Approximate values from a learned model for real and hypothetical materials (not calculations):

ML-DFT (r2SCAN) run on TaRh3Zn2 (P4/mmm, tetragonal), (110) surface plane finished: work function = 4.74 eV
ML-r2SCAN+rVV10 run on Hg2In2Se (R-3m, rhombohedral), (0001) surface plane finished: work function = 4.25 eV